Machine-learning estimates, not calculations

surrogate HSE06 run on diamond cubic Si, arsenic–magnesium complex (As_{Si}–Mg_{Si}) finished: association energy for Fermi energy at mid-gap (energy cost of separating the pair) = 1.4 eV
estimated HSE06 run on 4H-SiC in P63mc, P on C's site next to interstitial Li finished: association energy for P_{C}^• + Li_{i}^• ⇌ (P_{C}-Li_{i})^•• (energy cost of separating the pair) = -0.28 eV
surrogate HSE06 run on theta-Al2O3 in C2/m, sulfur–tantalum complex (S_{O}–Ta_{Al}) finished: association energy for S_{O}^× + Ta_{Al}^× ⇌ (S_{O}-Ta_{Al})^× (energy cost of separating the pair) = 0.52 eV
ML-predicted HSE06 run on monoclinic ZrO2, vacancy–nitrogen complex (Vac_{Zr}–N_{i}) finished: association energy for Vac_{Zr}′ + N_{i}^•• ⇌ (Vac_{Zr}-N_{i})^• (energy cost of separating the pair) = 4.06 eV